A fitted model's guesses for materials that may not exist (not first-principles results).

Compound, Theory, Remark, Interfacial cleavage energy [J/m²]
nickel(111) on top of iridium monosilicide (011) (MnP structure), ML-r2SCAN+rVV10, this method failed a lab check, 3.8
iron(110) on top of tantalum pentoxide (100) (B-type pentoxide structure), ML-r2SCAN+rVV10, this method failed a lab check, 1.7
Ti(0001) on Ca-ended CaTiO3(010) (orthorhombic perovskite structure), ML-r2SCAN+rVV10, this method failed a lab check, 2.0
lead(111) on top of lithium oxide (110) (antifluorite structure), ML-r2SCAN+rVV10, this method failed a lab check, 0.5
CuAu(101) on top of W-terminated tungsten carbide (0001) (tungsten carbide structure), ML-r2SCAN+rVV10, this method failed a lab check, 3.9
titanium aluminide (101) on top of Ti-terminated Ti2SC(0001) (211 MAX structure), ML-r2SCAN+rVV10, this method failed a lab check, 4.0
ruthenium(0001) on top of titanium monoboride (101) (FeB structure), ML-r2SCAN+rVV10, this method failed a lab check, 4.8
ruthenium aluminide (110) on top of osmium diboride (210) (ruthenium diboride structure), ML-r2SCAN+rVV10, this method failed a lab check, 3.8
gallium(010) on top of alumina(01−12) (corundum structure), ML-r2SCAN+rVV10, this method failed a lab check, 0.9
copper(001) on top of C-terminated molybdenum monocarbide (0001) (tungsten carbide structure), ML-r2SCAN+rVV10, this method failed a lab check, 4.8
silver(001) on top of Sc-terminated scandium diboride (0001) (aluminium diboride structure), ML-r2SCAN+rVV10, this method failed a lab check, 2.8
barium(110) on top of dititanium nitride (111) (anti-rutile structure), ML-r2SCAN+rVV10, this method failed a lab check, 1.3
zirconium(0001) on top of C-terminated molybdenum monocarbide (0001) (tungsten carbide structure), ML-r2SCAN+rVV10, this method failed a lab check, 6.6
lanthanum(111) on top of TiO2-terminated barium titanate (001) (cubic perovskite structure), ML-r2SCAN+rVV10, this method failed a lab check, 2.8
platinum(001) on top of hafnium carbide (001) (rock salt structure), ML-r2SCAN+rVV10, this method failed a lab check, 3.7
copper(111) on top of zirconium carbide (110) (rock salt structure), ML-r2SCAN+rVV10, this method failed a lab check, 3.4
scandium trialuminide (111) on top of yttrium fluoride (111) (β-YF3 structure), ML-r2SCAN+rVV10, this method failed a lab check, 0.7
titanium(0001) on top of barium oxide (001) (rock salt structure), ML-r2SCAN+rVV10, this method failed a lab check, 1.6
Pt3Sn(111) on top of Re-terminated rhenium diboride (0001) (rhenium diboride structure), ML-r2SCAN+rVV10, this method failed a lab check, 4.4
nickel(001) on top of niobium monoxide (110) (niobium monoxide structure), ML-r2SCAN+rVV10, this method failed a lab check, 3.5
lead(111) on top of magnesium gallate (001) (spinel structure), ML-r2SCAN+rVV10, this method failed a lab check, 0.4
iron(110) on top of silicon carbide (11−20) (4H structure), ML-r2SCAN+rVV10, this method failed a lab check, 3.5
CuZn(110) on top of yttrium fluoride (001) (β-YF3 structure), ML-r2SCAN+rVV10, this method failed a lab check, 0.6
lead(001) on top of V-terminated vanadium diboride (0001) (aluminium diboride structure), ML-r2SCAN+rVV10, this method failed a lab check, 2.7
CuAu(101) on top of lanthanum oxyorthosilicate (−101) (X1 oxyorthosilicate structure), ML-r2SCAN+rVV10, this method failed a lab check, 0.9
lead(001) on top of Hf-terminated strontium hafnate (101) (orthorhombic perovskite structure), ML-r2SCAN+rVV10, this method failed a lab check, 0.6
osmium(0001) on top of sodium fluoride (110) (rock salt structure), ML-r2SCAN+rVV10, this method failed a lab check, 0.6
molybdenum(110) on top of molybdenum disilicide (001) (molybdenum disilicide structure), ML-r2SCAN+rVV10, this method failed a lab check, 4.7
Au(111) on Ti-ended Ti2AlN(0001) (211 MAX structure), ML-r2SCAN+rVV10, this method failed a lab check, 4.5
CuAu(101) on top of lithium gallate (100) (β-NaFeO2 structure), ML-r2SCAN+rVV10, this method failed a lab check, 1.5
niobium(110) on top of YLF(112) (scheelite structure), ML-r2SCAN+rVV10, this method failed a lab check, 0.7
platinum(111) on top of diniobium carbide (01−12) (anti-CdI2 structure), ML-r2SCAN+rVV10, this method failed a lab check, 4.6